Machine-learning estimates, not calculations

HfO2 (space group Pca21), substitutional Fe on the Hf site as a nearest neighbour of the F_O substitutional defect / ML-predicted HSE06 / association energy for F_O(+1) + Fe_Hf(-2) → F_O–Fe_Hf(-1): 0.78 eV
4H-SiC (space group P63mc), Ga_Si-Zn_C pair / surrogate HSE06 / binding energy of the +1 complex: 1.56 eV